Estimates from a network trained on simulations

At the ML-r2SCAN+rVV10 level, Sr(111)/V2C(111) (remark: this method failed a lab check) shows a work of separation W_sep of 1.88 J/m^2. According to ML-r2SCAN+rVV10, Ru(0001) on TiO2(101) (anatase structure) (remark: this method failed a lab check) has a work of separation W_sep of 1.32 J/m^2. According to ML-r2SCAN+rVV10, Ru(0001)/Mo2C(110) (remark: this method failed a lab check) has a work of separation W_sep of 4.70 J/m^2. At the ML-r2SCAN+rVV10 level, Ce(111)/SrHfO3(001) (remark: this method failed a lab check) shows a work of separation W_sep of 1.67 J/m^2. At the ML-r2SCAN+rVV10 level, Be(0001)/quartz-structured SiO2(0001) (remark: this method failed a lab check) shows a work of separation W_sep of 0.19 J/m^2. At the ML-r2SCAN+rVV10 level, Cd(0001) on Mo2C(110) (ζ-Fe2N structure) (remark: this method failed a lab check) shows a work of separation W_sep of 2.43 J/m^2. According to ML-r2SCAN+rVV10, AgMg(110)/VB(111) (remark: this method failed a lab check) has a work of separation W_sep of 2.59 J/m^2. According to ML-r2SCAN+rVV10, Cu3Au(111)/GaN(10−10) (remark: this method failed a lab check) has a work of separation W_sep of 1.84 J/m^2. At the ML-r2SCAN+rVV10 level, Os(0001)/LaInO3(100) (remark: this method failed a lab check) shows a work of separation W_sep of 2.08 J/m^2. According to ML-r2SCAN+rVV10, Ca(001)/RuO2(110) (remark: this method failed a lab check) has a work of separation W_sep of 3.78 J/m^2. According to ML-r2SCAN+rVV10, Co(0001)/Ta2C(01−12) (remark: this method failed a lab check) has a work of separation W_sep of 3.92 J/m^2. At the ML-r2SCAN+rVV10 level, Ga(010) on NaF(001) (rock salt structure) (remark: this method failed a lab check) shows a work of separation W_sep of 0.19 J/m^2.